Predictions of a model fitted to DFT for known or invented materials.

According to ML-r²SCAN, PdLi₆Os₅ [Immm, No. 71] has an E_coh per atom of 4.49 eV atom⁻¹.

At the ML-r²SCAN level, Sn₆Ba₁₂N [R-3, No. 148] shows an E_coh per atom of 3.23 eV atom⁻¹.

At the ML-r²SCAN+rVV10 level, PTe [I4/mmm, No. 139] shows an E_coh per atom of 2.71 eV atom⁻¹.

According to ML-r²SCAN, AuSc₂Mg₈ [C2/m, No. 12] has an E_coh per atom of 2.43 eV atom⁻¹.